Surrogate-model predictions for real and hypothetical materials.

Q: What does ML-r2SCAN+rVV10 with HSE06 band edges give for a P2_1/c As2S3(010)/P-6c2 BaTiSi3O9(0001) stack?
A: The valence band offset (As2S3 relative to BaTiSi3O9) is 1.99 eV.